Within ML-r2SCAN+rVV10, monolayer GaS on TaC(100) is found to have an unrelaxed interfacial cleavage energy of 0.70 J/m2.
the monolayer MoSe2/PtTe interface was studied in ML-r2SCAN+rVV10, where its unrelaxed interfacial cleavage energy equals 0.33 J/m2.
the monolayer Bi2Se3/Tl(0001) interface was studied in ML-r2SCAN+rVV10, where its unrelaxed interfacial cleavage energy equals 0.52 J/m2.
monolayer Bi2Se3 on Cu(100) was studied in ML-r2SCAN+rVV10, where its unrelaxed interfacial cleavage energy equals 1.52 J/m2.
Within ML-r2SCAN+rVV10, monolayer MoSe2 on Ti3C2Cl2 is found to have an unrelaxed interfacial cleavage energy of 0.28 J/m2.
the monolayer PbI2/Ru(10-11) interface was studied in ML-r2SCAN+rVV10, where its unrelaxed interfacial cleavage energy equals 1.14 J/m2.
Within ML-r2SCAN+rVV10, the monolayer GaSe/Fe(110) interface is found to have an unrelaxed interfacial cleavage energy of 1.07 J/m2.
the monolayer PtS2/NbC(100) interface was studied in ML-r2SCAN+rVV10, where its unrelaxed interfacial cleavage energy equals 1.12 J/m2.
the monolayer WSSe (S side down)/NbN(100) interface was studied in ML-r2SCAN+rVV10, where its unrelaxed interfacial cleavage energy equals 1.13 J/m2.
Within ML-r2SCAN+rVV10, the monolayer MoSSe (S side down)/Pb(111) interface is found to have an unrelaxed interfacial cleavage energy of 0.46 J/m2.
Within ML-r2SCAN+rVV10, the monolayer MoTe2/Pb(100) interface is found to have an unrelaxed interfacial cleavage energy of 0.38 J/m2.
the monolayer MoTe2/Pt(111) interface was studied in ML-r2SCAN+rVV10, where its unrelaxed interfacial cleavage energy equals 1.41 J/m2.